Li2GeSe2S (Cmc21); ML-r²SCAN+rVV10, quasi-harmonic to first order; r²SCAN orientation-averaged coefficient of linear thermal expansion at 300 K 14 ppm/°C
Al2BiLaO6 (Cmc21); ML-r²SCAN, quasi-harmonic to first order; r²SCAN orientation-averaged coefficient of linear thermal expansion at 300 K 9 ppm/°C
Pd2Mg (Pnma); ML-r²SCAN, quasi-harmonic to first order; r²SCAN orientation-averaged coefficient of linear thermal expansion at 300 K 14 ppm/°C
GaFeGeW (C2/m); ML-r2SCAN; orientation-averaged linear expansion coefficient α(300 K) 10 ppm/°C
TbTaO4 (C2/c); ML-r²SCAN, quasi-harmonic to first order; r²SCAN orientation-averaged coefficient of linear thermal expansion at 300 K 9 ppm/°C
PdHfIr2 (Fm-3m); ML-r2SCAN; orientation-averaged linear expansion coefficient α(300 K) 8 ppm/°C
MgAl4ZnGa12Co (R3); ML-r²SCAN, quasi-harmonic to first order; r²SCAN orientation-averaged coefficient of linear thermal expansion at 300 K 19 ppm/°C
PbHg7Zn8S16 (P1); ML-r²SCAN+rVV10, quasi-harmonic to first order; r²SCAN orientation-averaged coefficient of linear thermal expansion at 300 K 6 ppm/°C